| Compound | Symmetry | Method | Result |
|---|---|---|---|
| Be2NiO3 | P-4m2 | ML-r²SCAN | effective mass of the hole polaron 4.2 m0 |
| BaV3O8 | P2_1/m | ML-r²SCAN+U | hole DOS effective mass 12.3 m0 |
| Ca3TiO5 | P6_3mc | ML-r²SCAN | effective e33 along the optimum direction 1.02 C m⁻² |
| In0.625Ga0.375As0.5625Sb0.4375/In0.1875Ga0.8125Sb on GaSb(001) | - | ML-HSE06 with spin–orbit coupling | predicted bandgap of In0.1875Ga0.8125Sb 0.429 eV |